Estimates, from a fitted model

Columns: ML-estimated band gap [eV]; ML-estimated melting point [K]; ML-estimated atomic volume [Å³/atom]; ML-estimated modulus of rigidity [gigapascals]
Cs<sub>0.4</sub>V<sub>0.6</sub>As (cesium vanadium arsenide): 0.21 1324 25 22.1
Cs<sub>2</sub>Cd<sub>2</sub>Cr<sub>3</sub>O<sub>12</sub> (cesium cadmium chromium oxide): 2.29 1081 17.5 16.1
EuP2BiO8: 2.93 1432 12.7 46.5
SrAl<sub>2</sub>S<sub>4</sub> (strontium aluminum sulfide): 4.96 1545 23 25.2
BiTiTaO<sub>6</sub> (bismuth titanium tantalum oxide) (P1): 3.22 1613 12.9 62
LuSrO<sub>2</sub>I: 4.84 1961 21 30.7
SmGaO<sub>3</sub> (samarium gallium oxide): 4.94 2025 11.3 92
LaBe<sub>3</sub>As<sub>3</sub> (lanthanum beryllium arsenide): 0.31 1762 17.5 56
CaSnTe<sub>3</sub> (calcium tin telluride): 0.67 1009 34 12.4
Ba<sub>0.06</sub>Ru<sub>0.94</sub>S<sub>1.96</sub> (barium ruthenium sulfide): 1.31 1789 15.4 112
Bi<sub>2</sub>Se<sub>2.3</sub>S<sub>0.7</sub>: 0.43 981 28 20.4
MgMoRuO<sub>5</sub> (magnesium molybdenum ruthenium oxide): 1.14 1464 12.7 41.1
Al2Ge0.6Sn0.4Te3: 1.30 1043 30 15.4
Ba<sub>3</sub>Ni<sub>0.08</sub>Zn<sub>0.92</sub>N<sub>2</sub>O: 1.23 1273 22 25.1
CaCuSeF: 2.92 1466 16.8 31.4
Li<sub>2</sub>SnBr<sub>6</sub> (lithium tin bromide): 3.07 631 28 8.6
NaSb<sub>7</sub>Te<sub>11</sub>: 0.41 788 32 17.0
Rb2ZrBr6: 3.41 1013 34 7.2
Hf<sub>0.9</sub>Ag<sub>0.1</sub>O<sub>2</sub> (hafnium silver oxide): 3.77 2262 11.7 81
Te0.85Se0.15: 0.52 674 33 15.4
TaCa<sub>2</sub>TeO<sub>6</sub>: 3.63 1834 13.6 56
BaHf0.34Ti0.66O3: 3.20 2289 13.5 102
Zn<sub>4</sub>Cs<sub>4</sub>Ge<sub>3</sub>Sb<sub>8</sub>: 0.72 875 33 14.8
TbSbO<sub>3</sub>: 3.22 1521 15.8 35.4